P63/mmc Ti(10-10) on Pbam Bi2Al4O9(010)
functional: ML-r²SCAN+rVV10 with HSE06 band edges
remark: this method failed a lab check
φ_Bn: 0.60 eV

Fm3̄m gold(111)/R3̄m RbSmSe₂(0001)
functional: ML-r²SCAN+rVV10 with HSE06 band edges
remark: this method failed a lab check; 4f levels left out
φ_Bn: 2.53 eV

Fd3̄m PrPt₂(110)/Ia3̄ lanthanum oxide (110)
functional: ML-r²SCAN+rVV10 with HSE06 band edges
remark: this method failed a lab check; 4f levels left out
φ_Bn: 1.17 eV

Pm-3m PdCu3(100) on Pnnm RuSb2(101)
functional: ML-r²SCAN+rVV10 with HSE06 band edges
remark: this method failed a lab check
φ_Bn: 0.28 eV

Fd-3m LaNi2(111) on R-3c Ga2O3(01-12)
functional: ML-r²SCAN+rVV10 with HSE06 band edges
remark: this method failed a lab check
φ_Bn: 0.60 eV

R3̄c titanium(III) oxide (0001)/C2/c beryllium diphosphide (110)
functional: ML-r²SCAN+rVV10 with HSE06 band edges
remark: this method failed a lab check
φ_Bn: 0.70 eV

Pm3̄m ZrRh₃(110)/Fd3̄m germanium(111)
functional: ML-r²SCAN+rVV10 with HSE06 band edges
remark: this method failed a lab check
φ_Bn: 0.61 eV

Pmn2₁ tungsten ditelluride (001)/Fm3̄m ceria(111)
functional: ML-r²SCAN+rVV10 with HSE06 band edges
remark: this method failed a lab check
φ_Bn: 1.17 eV

Fm-3m Al(100) on P21/c La2SiO5(010)
functional: ML-r²SCAN+rVV10 with HSE06 band edges
remark: this method failed a lab check
φ_Bn: 1.98 eV

Fm-3m Cu(110) on Pnnm RuAs2(101)
functional: ML-r²SCAN+rVV10 with HSE06 band edges
remark: this method failed a lab check
φ_Bn: 0.51 eV

Pm3̄m LuMg(110)/I4̄2d copper indium telluride (110)
functional: ML-r²SCAN+rVV10 with HSE06 band edges
remark: this method failed a lab check
φ_Bn: 0.12 eV

I4/mmm ZrH2(101) on Fm-3m NaH(100)
functional: ML-r²SCAN+rVV10 with HSE06 band edges
remark: this method failed a lab check
φ_Bn: 1.30 eV